Estimates for ideal, clean interfaces

We ran estimated r2SCAN+rVV10 on V3Sn(110)/CoPt(100) and found that its work of separation is 5.6 J/m². When Im-3m Na(110) on Fdd2 Y3Ge5(001) is calculated with estimated r2SCAN+rVV10, the work of separation is 1.01 J/m². We ran estimated r2SCAN+rVV10 on Fd-3m LaRu2(111) on C2/m NbSb2(10-1) and found that its work of separation is 2.24 J/m². We ran estimated r2SCAN+rVV10 on Nb(100)/Sc2Si2O7(010) (remark: this method failed a lab check: work of separation) and found that its work of separation is 1.73 J/m².